Estimates, from a fitted model

Each compound, then its ML-estimated bandgap [eV]
KIn0.97Al0.03Sn2S6: 2.26
YSeLaS2: 2.19
Al0.04O2Sn0.96: 3.94
tin indium silver sulfide SnInAgS4: 1.57
H2HgSiO4: 4.08
Ag3TeCl0.4I0.6O4: 2.02
Cu2ZnSnS0.43Se3.57: 1.06
In0.94Ga0.06As [F-43m]: 0.47
C5H2S1.84O0.16: 1.84
Cu6PS5Ga: 1.71
Al2Tb2Ag2S3I8: 2.74
RbYFe2Te4S6: 0.92
K3Ag2S3O8: 4.20
AgMg2AlTe4: 2.45
Mg2As0.29P1.71O7: 7.28
potassium gadolinium sulfide KGdS4: 2.38
Cs2FeSiSe4: 1.85
Bi2Ge6H16C4N4O15: 3.63
Ta0.75V1.25O5 [C2/m]: 2.51
Nd4Ge0.08Ga0.92SbS9: 2.21
Ce5As2S9I3: 2.01
praseodymium samarium chromium oxide Pr0.8Sm0.2CrO3: 3.00
Ba3Y6Mg2Sb4Se20: 1.43
RbAgSe: 1.41